# Estimates from a network trained on simulations for materials that may not exist (not calculations)

Compound; Method; Remark; Conduction band offset (Ta₀.₉La₀.₁O₁.₇₅N₀.₄₄ minus Si) [eV]
Si with a Ta₀.₉La₀.₁O₁.₇₅N₀.₄₄ overlayer; ML-r2SCAN with hybrid band edges; "a learned potential made the glass; this method failed a lab check"; 0.45